Task: estimate the ML-DFT-r2SCAN result for Sr2ScAlO5 (Ima2).
Answer: enthalpy of formation -3.40 eV atom⁻¹

Task: estimate the ML-DFT-HSE06 result for Al8Pt4Au13 (Pnma, orthorhombic).
Answer: predicted band gap 0.00 eV

Task: estimate the ML-r2SCAN+rVV10 with HSE06 band edges result for a RbF(100) [Fm-3m]/CdSnAs2(100) [I-42d] heterostructure.
Answer: valence band offset (RbF relative to CdSnAs2) -4.26 eV

Task: estimate the ML-DFT-r2SCAN result for MoP on Si(110).
Answer: specific interfacial energy 1.32 J/m2